Machine-learning estimates, not calculations

Compound	Symmetry	Case	Theory	Result
cubic gallium arsenide	-	lithium–cadmium defect pair (Li_Ga–Cd_Ga)	estimated HSE06	pair binding energy for neutral defects (> 0 is attractive) 0.33 eV
diamond-cubic Ge	Fd-3m	N on Ge's site next to O on Ge's site	estimated HSE06	pair binding energy for neutral defects (> 0 is attractive) 2.18 eV
CuAu-type InGaAs2	-	zinc–scandium defect pair (Zn_In–Sc_Ga), an ordered alloy	surrogate HSE06	pair binding energy for neutral defects (> 0 is attractive) 0.03 eV
polar orthorhombic hafnium oxide	Pca2_1, No. 29	sodium–magnesium defect pair (Na_Hf–Mg_Hf)	ML-predicted HSE06	pair binding energy for (Mg_Hf–Na_Hf)³⁻ formed from Mg_Hf²⁻ + Na_Hf⁻ (> 0 is attractive) 0.45 eV
zinc-blende InP	F-43m	Ga on In's site next to Si on P's site	ML-predicted HSE06	pair binding energy for (Ga_In–Si_P)⁻ formed from Ga_In⁰ + Si_P⁻ (> 0 is attractive) 0.13 eV
2H-WSe2	P63/mmc	C on W's site next to Ta on W's site	surrogate HSE06	pair binding energy for (C_W–Ta_W)⁻ formed from C_W⁰ + Ta_W⁻ (> 0 is attractive) 0.25 eV
HfZrO4 (HZO)	Pc, No. 7	rhenium–magnesium defect pair (Re_Hf–Mg_Hf), an ordered alloy	ML-HSE06	pair binding energy for (Mg_Hf–Re_Hf)⁻ formed from Mg_Hf²⁻ + Re_Hf⁺ (> 0 is attractive) 0.42 eV
wurtzite GaN	P63mc	Hf on Ga's site next to interstitial N	surrogate HSE06	pair binding energy for neutral defects (> 0 is attractive) 2.07 eV
c-indium oxide	-	manganese–tungsten defect pair (Mn_i–W_In)	ML-predicted HSE06	pair binding energy for neutral defects (> 0 is attractive) 0.64 eV
4H-silicon carbide	-	iron–nitrogen defect pair (Fe_i–N_Si)	ML-estimated HSE06	pair binding energy for (N_Si–Fe_i)⁻ formed from N_Si⁻ + Fe_i⁰ (> 0 is attractive) 1.73 eV
B1 magnesium oxide	-	sodium–cadmium defect pair (Na_i–Cd_Mg)	ML-predicted HSE06	pair binding energy for neutral defects (> 0 is attractive) 0.77 eV
rutile tin dioxide	-	niobium–potassium defect pair (Nb_Sn–K_Sn)	ML-HSE06	pair binding energy for Fermi level at the valence band maximum (> 0 is attractive) 0.24 eV